Rough figures, taken from calculations and perturbed at random

approximate HSE06 gives S on O's site next to a vacancy of O in m-HfO2 (remark: a level of S_O–v_O may be missing) a ε(+4/+2) above the valence band maximum of 1.65 eV.
approximate HSE06 gives an interstitial O atom and the B_C substitutional defect on neighbouring sites in 4H-SiC a +2/+1 ionization level above the VBM of -0.51 eV.
approximate HSE06 predicts that Al on Ge's site next to N on O's site in alpha-quartz GeO2 has a transition level above valence band (-1/-2) of 5.04 eV.
approximate HSE06 gives Cu substituting for Ga next to the As vacancy in zinc-blende GaAs a +1/-1 thermodynamic level (from VBM) of 0.82 eV.
approximate HSE06 predicts that the Ca_Al-V_Al complex in wurtzite AlN (remark: Ca_Al–v_Al(+2) can rearrange into a lower defect; the host may rearrange around Ca_Al–v_Al(+2); Ca_Al–v_Al(+1) can rearrange into a lower defect; the host may rearrange around Ca_Al–v_Al(+1); Ca_Al–v_Al can rearrange into a lower defect) has a +2/+1 charge-state transition energy above the VBM of 0.33 eV.
approximate HSE06 predicts that the Si_Ga substitutional defect and one Fe atom in place of a host Ga atom on neighbouring sites in β-Ga2O3 has a thermodynamic +1/0 level above the valence band of 3.54 eV.
approximate HSE06 gives Ca on Sn's site in tetragonal rutile SnO2 (remark: the host may rearrange around Ca_Sn(+2)) a (+2/+1) level measured from the valence band maximum of 0.18 eV.
approximate HSE06 predicts that one H atom in an interstitial position with Ge at a site normally held by Al as its nearest neighbour in alpha-Al2O3 (space group R-3c) has a -1/-2 level relative to the VBM of 5.9 eV.
approximate HSE06 gives nitrogen replacing an oxygen atom beside an Al_Sc substitution in cubic Sc2O3 (remark: the host may rearrange around Al_Sc–N_O(+3)) a ε(+4/+3) above the valence band maximum of 1.6 eV.
approximate HSE06 predicts that F substituting for O with the Ga_Mg substitutional defect as its nearest neighbour in B1 MgO has a thermodynamic charge transition level (+2/0) from the valence band of 4.21 eV.
approximate HSE06 gives fluorine at an oxygen site beside carbon on the oxygen site in alpha-quartz SiO2 (space group P3221) (remark: C_O–F_O(+1) has rearranged away from the named sites; C_O–F_O(0) has rearranged away from the named sites) a transition level above valence band (+1/0) of 1.4 eV.
approximate HSE06 predicts that a vacancy on the N sublattice paired with the V_B defect at nearest-neighbour distance in cubic BN has a ε(+2/+1) − E_V of 1.3 eV.
approximate HSE06 predicts that a vacancy on the O sublattice and Zr occupying one Y site side by side in cubic Y2O3 has a +1/0 level, VBM-referenced of 4.72 eV.
approximate HSE06 predicts that a W_Hf substitution beside substitutional Al on the Zr sublattice in HfZrO4 (space group Pc) (an ordered alloy) (remark: some electrons of Al_Zr–W_Hf(-4) may be the host's own) has a -3/-4 level, VBM-referenced of 4.8 eV.
approximate HSE06 predicts that B in place of one Be atom next to a F_O substitution in bromellite (BeO) (remark: B_Be–F_O can rearrange into a lower defect) has a transition level above valence band (0/-1) of 7.7 eV.